Estimates for ideal, clean interfaces

According to surrogate r²SCAN+rVV10, pyrite-type PdAs<sub>2</sub>(110) on top of cubic SrF<sub>2</sub>(110) (remark: this method failed a lab check: work of separation) has an interface separation energy of 0.4 J m-2. According to surrogate r²SCAN+rVV10, monoclinic MgWO<sub>4</sub>(010) on top of tetragonal BaCu<sub>2</sub>O<sub>2</sub>(100) has an interface separation energy of 0.6 J m-2. At the surrogate r²SCAN+rVV10 level, hexagonal Nb<sub>5</sub>N<sub>6</sub>(10-10) on top of δ-Ni<sub>2</sub>Si(100) shows an interface separation energy of 3.8 J m-2. At the surrogate r²SCAN+rVV10 level, orthorhombic ZrGe<sub>2</sub>(010) on top of hexagonal YB<sub>2</sub>(11-20) shows an interface separation energy of 2.9 J m-2. According to surrogate r²SCAN+rVV10, P-6m2 GaSe(0001) on F-43m BP(111)B has an interface separation energy of 0.3 J m-2. According to surrogate r²SCAN+rVV10, γ′-Cu<sub>3</sub>Al(001) on top of TiSi<sub>2</sub>(010) [Fddd] has an interface separation energy of 2.7 J m-2. According to surrogate r²SCAN+rVV10, the TiAl(101)/AlN(11−20) (wurtzite structure) interface (remark: this method failed its lab check) has a work of interfacial separation per unit area of 2.3 J m-2. At the surrogate r²SCAN+rVV10 level, cubic Mo<sub>3</sub>Ga(111) on top of hexagonal Tm(10-11) shows an interface separation energy of 3.7 J m-2. At the surrogate r²SCAN+rVV10 level, cubic Sc<sub>3</sub>InN(110) on top of hexagonal Mg(10-11) shows an interface separation energy of 1.6 J m-2. According to surrogate r²SCAN+rVV10, rhombohedral Sr<sub>2</sub>NI(10-14) on top of delafossite CuCrO<sub>2</sub>(1-102) has an interface separation energy of 0.9 J m-2. At the surrogate r²SCAN+rVV10 level, Heusler Co<sub>2</sub>FeSi(110) on top of tetragonal Mo<sub>3</sub>B<sub>2</sub>(100) shows an interface separation energy of 4.9 J m-2. At the surrogate r²SCAN+rVV10 level, P-3m1 ZrTe2(0001) on P42/mmc PtS(100) (remark: this method failed a lab check: work of separation) shows an interface separation energy of 0.9 J m-2. At the surrogate r²SCAN+rVV10 level, Pd(001) on MoO2(010) (tugarinovite structure) (remark: this method has passed no lab check, and failed one on pairs that react) shows a work of interfacial separation per unit area of 1.6 J m-2. According to surrogate r²SCAN+rVV10, tetragonal Fe<sub>2</sub>B(101) on top of rhombohedral Pt<sub>2</sub>Te<sub>3</sub>(0001) has an interface separation energy of 1.2 J m-2. According to surrogate r²SCAN+rVV10, P-6m2 ZrTe(11-20) on R3c LiTaO3(11-20) (remark: this method failed a lab check: work of separation) has an interface separation energy of 1.3 J m-2. At the surrogate r²SCAN+rVV10 level, the Al(001)/GeO<sub>2</sub>(100) (rutile structure) interface (remark: this method failed a lab check: a work of adhesion's change between two substrates) shows a work of interfacial separation per unit area of 1.9 J m-2.